# Properties predicted by machine learning for possibly hypothetical materials

| formula | space group | case | method | ΔH$_{sol}$ (elemental solute reference) [eV] |
|---|---|---|---|---|
| Cr | Im$\bar{3}$m | isolated Sn impurity | ML-DFT-r2SCAN | 1.06 |
| Rh | - | isolated Mo impurity | ML-DFT-r2SCAN | -1.04 |